## Al(111)/1L α-In$_2$Se$_3$ (tetrahedral In down) junction
ML-r2SCAN+rVV10 results
unrelaxed work of adhesion: 0.32 J/m^2

## Ru(0001)/1L phosphorene junction
ML-r2SCAN+rVV10 results
unrelaxed work of adhesion: 3.80 J/m^2

## Td-MoTe$_2$/1L PdS$_2$ junction
ML-r2SCAN+rVV10 results
unrelaxed work of adhesion: 0.28 J/m^2

## Tl(10$\bar{1}$0)/1L Bi$_2$Te$_3$ junction
ML-r2SCAN+rVV10 results
unrelaxed work of adhesion: 0.45 J/m^2

## monolayer arsenene on Ru(0001)
ML-r2SCAN+rVV10 results
unrelaxed work of adhesion: 2.04 J/m^2

## VSe$_2$/1L BiOI junction
ML-r2SCAN+rVV10 results
unrelaxed work of adhesion: 0.25 J/m^2

## monolayer PbI2 on VN(100)
ML-r2SCAN+rVV10 results
unrelaxed work of adhesion: 0.29 J/m^2

## In(101)/1L SnS$_2$ junction
ML-r2SCAN+rVV10 results
unrelaxed work of adhesion: 0.61 J/m^2

## Ru(11$\bar{2}$0)/1L WSSe (Se side down) junction
ML-r2SCAN+rVV10 results
unrelaxed work of adhesion: 1.43 J/m^2

## monolayer TiS3 on TaC(100)
ML-r2SCAN+rVV10 results
unrelaxed work of adhesion: 0.99 J/m^2

## HfN(100)/1L BiOBr junction
ML-r2SCAN+rVV10 results
unrelaxed work of adhesion: 0.97 J/m^2

## NbS$_2$/1L PtSe$_2$ junction
ML-r2SCAN+rVV10 results
unrelaxed work of adhesion: 0.32 J/m^2

## TaN(110)/1L WSSe (Se side down) junction
ML-r2SCAN+rVV10 results
unrelaxed work of adhesion: 1.15 J/m^2

## Cu(110)/1L phosphorene junction
ML-r2SCAN+rVV10 results
unrelaxed work of adhesion: 1.67 J/m^2

## monolayer PdSe2 on Rh(111)
ML-r2SCAN+rVV10 results
unrelaxed work of adhesion: 2.66 J/m^2

## Ti(11$\bar{2}$0)/1L antimonene junction
ML-r2SCAN+rVV10 results
unrelaxed work of adhesion: 5.58 J/m^2